# Surrogate-model predictions for possibly hypothetical materials (not calculations)

With ML-r2SCAN, we obtain for the (010) facet of BaZr5N7 in Cmcm a r2SCAN-calculated hydrogen adsorption energy ΔE_H of -0.59 eV.